Surrogate-model predictions

surrogate r²SCAN+rVV10 gives the tetragonal tantalum dioxide (110)/monoclinic arsenic telluride (100) interface (remark: this method failed a lab check: work of separation) a work of separation of 0.43 J/m².